Machine-learning estimates

Sc4SnCF (space group Cmcm) | ML-r2SCAN meta-GGA | plasma frequency 2.33 eV